# ML estimates for materials that may not exist (not first-principles results)

Compound; Space group; Case; Functional; Result
(0001) Hg5Cd2Te4S3 surface; P-3m1; -; an ML model of the study of adsorption in HSE06 (starting from r2SCAN's structures); adsorption energy of HCOO by HSE06 0.23 eV
(100) Ga25Ti3 surface; P4mm; -; ML-RPBE; adsorption energy of CH3 by RPBE 0.75 eV
Ca7Sc3O2; Cmmm; (010) surface; ML-RPBE; adsorption energy of C by RPBE 1.81 eV
(0001) SnAg2Sc surface; P63/mmc; -; an ML model of the study of adsorption in HSE06+D4 (starting from r2SCAN's structures); adsorption energy of OH by HSE06+D4 -1.85 eV
(10-1) Mo3Al2Be4Sc2ZrN12 surface; C2/c; -; ML-RPBE; adsorption energy of CO by RPBE -1.39 eV
(131) MoTi19Se6N5 surface; C2/m; -; an ML model of the study of adsorption in HSE06 (starting from r2SCAN's structures); adsorption energy of O by HSE06 -3.12 eV
(111) GaW surface; Pmma; -; an ML model of the study of adsorption in HSE06+D4 (starting from r2SCAN's structures); adsorption energy of H by HSE06+D4 -0.79 eV
(0001) Pd16Ga28In3Mn4 surface; R-3m; -; an ML model of the study of adsorption in HSE06+D4 (starting from r2SCAN's structures); adsorption energy of H by HSE06+D4 -0.10 eV